Estimates for ideal, clean interfaces

TbZn (100) (Pm-3m) with a La (100) (Fm-3m) overlayer by estimated r2SCAN+rVV10 → work of separation 2.2 J/m²
Fm-3m AcH2(110) on P-3m1 Ag2F(01-11) by estimated r2SCAN+rVV10 → work of separation 2.94 J/m²